Estimates, from a fitted model

Columns: ML-estimated thermal conductivity [W/m·K]; ML-estimated volume per atom [Å³/atom]; ML-estimated formation enthalpy [eV/at.]
Cd$_{4}$GeO$_{6}$, 3.82 13.11 -1.5
ordered SrTe$_{0.75}$Se$_{0.25}$, 3.77 35.0 -2.1
AuSbY, 1.95 23.6 -0.9
SnAg$_{2}$Te$_{3}$, 0.57 32.1 -0.15
Mg$_{2}$Ge$_{0.27}$Si$_{0.73}$, 4.01 21.4 -0.27
Cd$_{4}$Te$_{3}$Ag$_{3}$As$_{3}$Se$_{7}$, 0.322 26.4 -0.29
cesium trifluorozincate, 2.01 17.15 -2.9
Mg$_{2}$Ge$_{0.22}$Si$_{0.78}$, 4.06 21.4 -0.26